Surrogate-model predictions

* cubic HfB₁₂(111)/hexagonal NiSb(0001): ML-r2SCAN+rVV10 work of separation W_sep 4.1 J/m²
* B2 TiRe(111)/rhombohedral B₆P(0001): ML-r2SCAN+rVV10 (remark: this method failed a lab check: work of separation) work of separation W_sep 4.2 J/m²
* MAX-phase V₂GaC(0001)/hexagonal Zr₃Al₃C₅(0001): ML-r2SCAN+rVV10 work of separation W_sep 3.5 J/m²
* BaO(110) covered by Ag(111): ML-r2SCAN+rVV10 (remark: this method failed a lab check: a work of adhesion's change between two substrates) work of separation W_sep 0.8 J/m²
* rock-salt LiI(111)/orthorhombic Ag₂BaSnSe₄(010): ML-r2SCAN+rVV10 work of separation W_sep 0.5 J/m²
* Fd-3m ZnAl2O4(110) on Pnma LaLuO3(100): ML-r2SCAN+rVV10 work of separation W_sep 2.8 J/m²
* F-43m GaAs(111)B on R-3m RbHoS2(0001): ML-r2SCAN+rVV10 work of separation W_sep 0.6 J/m²
* cubic TiIr₃(110)/L21 Co₂FeAl(110): ML-r2SCAN+rVV10 work of separation W_sep 5.1 J/m²
* trigonal MgAl₂C₂(0001)/trigonal BaZnO₂(0001): ML-r2SCAN+rVV10 work of separation W_sep 1.2 J/m²
* trigonal ZrTe₂(0001)/L12 ScRh₃(111): ML-r2SCAN+rVV10 work of separation W_sep 1.5 J/m²
* hexagonal TaSi₂(101̄1)/C40 TaGe₂(101̄1): ML-r2SCAN+rVV10 work of separation W_sep 3.9 J/m²
* γ′-Cu₃Al(001)/tetragonal TiAl(101): ML-r2SCAN+rVV10 work of separation W_sep 3.4 J/m²
* Im-3m Na(110) on Pm-3n Mo3Ge(111): ML-r2SCAN+rVV10 work of separation W_sep 1.5 J/m²
* α2-Ti₃Al(0001)/rhombohedral GeSb₂Te₄(0001): ML-r2SCAN+rVV10 (remark: this method failed a lab check: work of separation) work of separation W_sep 1.7 J/m²
* cubic ZrB₁₂(100)/tetragonal ZnGeP₂(100): ML-r2SCAN+rVV10 (remark: this method failed a lab check: work of separation) work of separation W_sep 1.9 J/m²
* CuPd(110) on Bi2O3(−101) (bismite structure): ML-r2SCAN+rVV10 (remark: this method failed a lab check: a work of adhesion's change between two substrates) work of separation W_sep 1.1 J/m²
* hexagonal SrAg₅(101̄0)/monoclinic TaSb₂(101̄): ML-r2SCAN+rVV10 work of separation W_sep 1.6 J/m²
* hexagonal AuSn(0001)/cubic LuMg(111): ML-r2SCAN+rVV10 work of separation W_sep 3.8 J/m²
* hexagonal TiSe(101̄0)/body-centered tetragonal In(001): ML-r2SCAN+rVV10 work of separation W_sep 0.9 J/m²
* cuprite Cu₂O(110)/cation-ordered rock-salt Li₃NbO₄(110): ML-r2SCAN+rVV10 work of separation W_sep 1.4 J/m²
* hexagonal Cr₂AlC(0001)/cubic Ca₃BiN(110): ML-r2SCAN+rVV10 (remark: this method failed a lab check: work of separation) work of separation W_sep 1.2 J/m²
* orthorhombic ScGe(010)/cubic YbHg(100): ML-r2SCAN+rVV10 work of separation W_sep 1.8 J/m²
* Pm-3m LaB6(111) on Fm-3m Ni(111): ML-r2SCAN+rVV10 work of separation W_sep 3 J/m²
* TaN(112̄0) (P6̄2m)/cubic SrHg(110): ML-r2SCAN+rVV10 work of separation W_sep 1.7 J/m²
* orthorhombic Ti₆Ge₅(011)/cubic NiAl(110): ML-r2SCAN+rVV10 work of separation W_sep 3 J/m²
* hexagonal MnTe(0001)/α-Mg₃Sb₂(0001): ML-r2SCAN+rVV10 work of separation W_sep 0.5 J/m²
* hexagonal MgB₂(101̄1)/tetragonal Nb₅Te₄(110): ML-r2SCAN+rVV10 work of separation W_sep 1.1 J/m²
* cubic Pd₃Sn(100)/α-Pt₂Si(100): ML-r2SCAN+rVV10 work of separation W_sep 3.5 J/m²
* cubic Rb₂SnCl₆(111)/cubic Rb₂PbCl₆(111): ML-r2SCAN+rVV10 work of separation W_sep 0.3 J/m²
* body-centered tetragonal In(001)/fluorite-type PtIn₂(111): ML-r2SCAN+rVV10 work of separation W_sep 1.3 J/m²
* I41/amd Mg2NF(001) on R-3m KDyS2(10-14): ML-r2SCAN+rVV10 work of separation W_sep 1 J/m²
* L12 HfIr₃(100)/hexagonal CuS(0001): ML-r2SCAN+rVV10 work of separation W_sep 3.2 J/m²